Machine-learning estimates for known or invented materials.

CuAg4 (I4/mmm) / ML-r2SCAN meta-GGA / abs. cross section per particle volume (small sphere in water, 700–1350 nm) 0.508 μm²/μm³
PdAuBi (P63/mmc) / ML-r2SCAN+rVV10 / minimum plasma frequency 5.52 eV